Ta(110)/Ta$_2$O$_5$(111) (B-type pentoxide structure) by ML-r²SCAN+rVV10 (remark: this method failed a lab check) => work of separation W$_{sep}$ 2.4 J/m2
IrOs$_6$Mn (#25) by ML-r2SCAN => modulus of elasticity in shear 219 GPa
interface of In$_{0.0625}$Al$_{0.9375}$As with ZnS$_{0.375}$Te$_{0.625}$, coherently strained to (001)-oriented InP by ML-HSE06 + SOC (remark: this method failed a lab check) => CBM of ZnS$_{0.375}$Te$_{0.625}$ relative to In$_{0.0625}$Al$_{0.9375}$As 0.1 eV
GaInLa$_4$O (#63) by ML-r2SCAN => estimated E$_{gap}$ 0.0 eV
Ga$_3$Mg$_4$ (#191) by ML-r2SCAN => ω$_p$ 7.6 eV
Pb$_{0.65}$Ba$_{0.21}$Ta$_{0.14}$O$_{1.21}$ glass by ML-r²SCAN with HSE06's shift (remark: a learned potential made the glass; this method failed a lab check) => estimated E$_{Tauc}$ 2.8 eV
PtZn$_3$AlSr$_4$ (#119) by ML-r2SCAN => ω$_p$ 2.9 eV
TiRu on InGaP2(001) by ML-r2SCAN => interface energy per unit area 0.6 J/m2
ZnNa$_2$F$_4$(210) surface (#227) by ML-r2SCAN => surface energy 0.6 J/m2
Lu$_3$C (#12) by ML-optB86b-vdW => estimated E$_{gap}$ 0.0 eV
Al$_4$Si$_{33}$C$_{36}$ (#1) by ML-r²SCAN, quasi-harmonic to first order => direction-averaged linear expansion coefficient α$_L$(300 K) computed with the r2SCAN functional 2 ppm/°C
P-3m1 Nd2O3(01-11) on F-43m BeSe(110), fit 2 by ML-r²SCAN+rVV10 (remark: this method failed a lab check) => work of separation W$_{sep}$ 1.2 J/m2
ZnCu$_4$Pd$_4$ (#139) by ML-r2SCAN => modulus of elasticity in shear 53 GPa
Sc$_2$Ge$_2$O$_7$ (#12), Sc vacancy hopping, ion charge: 3, path: the easiest by ML-HSE06 on a learned potential's paths => migration energy barrier 1.7 eV
film of VCoSi on O-terminated diamond(111) by ML-r2SCAN => interface energy per unit area -4.0 J/m2
In$_{0.19}$Ge$_{0.33}$Si$_{0.09}$Te$_{0.39}$ glass by ML-r2SCAN (remark: a learned potential made the glass) => static relative permittivity ε$_r$ 27
Ga$_4$Rh$_2$Y$_5$ (#55) by ML-r2SCAN => estimated E$_{gap}$ 0.0 eV
film of F-43m CdTe(110) on Imma Zn$_2$SnO$_4$(001) [spinel (100)] by ML-r²SCAN+rVV10 with HSE06 band edges => VBM of CdTe relative to Zn$_2$SnO$_4$ 1.7 eV
BiSb$_4$Te$_2$ (#164) by ML-r²SCAN+D4 => estimated E$_{gap}$ 0.0 eV
BiGeTaO6 (P312), neutral O vacancy, O-rich by ML-r2SCAN => E$_{form}$ 4.5 eV
monolayer ZrNCl in contact with TiC(100) by ML-r²SCAN+rVV10 => unrelaxed W$_{sep}$ 0.4 J/m2
ZrCrAl6 (P4/mmm) by ML-r2SCAN => electrical resistivity at 300 K 20 μΩ cm
TiNbS$_4$ in bilayer form by ML-r²SCAN+rVV10 (remark: this method failed a lab check) => ideal work of separation 0.35 J/m2
film of Fm-3m NaCl(100) on F-43m ScPdSb(100) by ML-r²SCAN+rVV10 with HSE06 band edges => VBM of NaCl relative to ScPdSb -5.4 eV